crystal & space group & case & theory & surface energy [J/m2] \\
\hline
(130)-oriented orthorhombic SnCoCu surface & Cmcm & - & ML-r²SCAN & 1.08 \\
(010)-oriented monoclinic YLaNaS$_{7}$N$_{7}$ surface & Cm & - & ML-r²SCAN & 0.48 \\
(110)-oriented monoclinic Re$_{2}$Ho$_{2}$C$_{3}$ surface & C2/m & - & ML-r²SCAN & 2.11 \\
Ba4La4Au4Se9S3 & P-1 & (112) surface & ML-r2SCAN+rVV10 & 0.63 \\
GaPSe4 & I-4 & (123) surface & ML-r2SCAN+rVV10 & 0.47 \\
(50$\bar{5}$2)-oriented hexagonal NTaSi surface & P$\bar{6}$m2 & - & ML-PBEsol & 1.68 \\
(103)-oriented orthorhombic VAlMgS$_{4}$ surface & Imma & - & ML-r2SCAN+rVV10 & 0.80 \\
(1$\bar{2}$1)-oriented triclinic Zr$_{15}$FeZn$_{16}$O$_{48}$ surface & P1 & - & ML-r²SCAN & 1.29 \\